Estimates, from a fitted model

For each compound: ML-estimated volume per atom [Å³]; ML-estimated thermal conductivity [W/(m K)]; ML-estimated Debye temperature [K]; ML-estimated highest phonon frequency ω_max [cm⁻¹]
Sm2H3IO (#88) = 16.9, 2.1, 253, 1294
K6Na3GaAs4 = 31, 0.9, 217, 266
Ta7Si5C2 = 14.2, 21, 396, 619
K2Ho2B2TeO10 = 13.0, 1.7, 423, 1222
Rb2Ba2S3O12 (P213) = 15.9, 1.2, 288, 1171
lithium beryllium phosphate (LiBePO4) = 9.8, 7.1, 716, 1126
Tl(CoTi)3 = 14.6, 12, 355, 315
MnH6C2SePO5 = 10.4, 1.4, 335, 2985